Approximate values from a learned model for possibly hypothetical materials (not first-principles results).

formula	symmetry	method	13 component of the elastic stiffness tensor in Voigt notation [GPa]
Co12 P7 Zn2	P-6, #174	ML-r²SCAN	150